Estimated by a model fitted to DFT

| Crystal | Functional | Ideal work of separation [J/m^2] |
|---|---|---|
| LaMg(100) (Pm-3m)/Bi(0001) (R-3m) interface | ML-r²SCAN+rVV10 | 1.9 |